Machine-learning estimates, not calculations

* HfSiO4 (space group I41/amd), O vacancy paired with Zr on the Hf sublattice at nearest-neighbour distance: ML-estimated HSE06 binding energy associated with Zr_Hf(-1) + v_O(0) → Zr_Hf–v_O(-1) 0.49 eV
* crystalline InGaZnO4, with Ga and Zn ordered in rows, Zn interstitial beside substitutional Ti on the Ga sublattice: ML-estimated HSE06 binding energy of the complex formed via Ti_Ga(+1) + Zn_i(0) → Ti_Ga–Zn_i(+1) 0.27 eV
* cubic Sc2O3, complex of a single Ga atom replacing Sc and N at an interstitial site at nearest-neighbour separation: ML-HSE06 Fermi-level-dependent binding energy at the conduction band's bottom -0.21 eV
* monoclinic HfO2, N on O's site next to interstitial Ni: ML-estimated HSE06 defect-pair binding energy for N_O(-1) + Ni_i(+1) → N_O–Ni_i(0) 0.69 eV